{"compound": "Ru2PdGa2Al4Zr4", "space_group": "P3m1", "method": "ML-DFT (r2SCAN)", "bulk modulus [GPa]": 142}
{"compound": "La5ZnSe4", "space_group": "I4/m", "method": "ML-r²SCAN+rVV10", "formation energy [eV/atom]": -1.87}
{"compound": "Y6Ni2Pd", "space_group": "Immm", "system": "neutral Pd vacancy, Pd-rich", "method": "ML-DFT (r2SCAN)", "formation energy [eV]": 2.49}
{"compound": "MgZnSe2", "space_group": "I-42d", "system": "Al on Mg's site, in the growth that favours it most", "method": "ML-r²SCAN+rVV10 with HSE06 band edges", "remark": "further charges may be stable", "formation energy with Fermi level in mid gap [eV]": -0.36}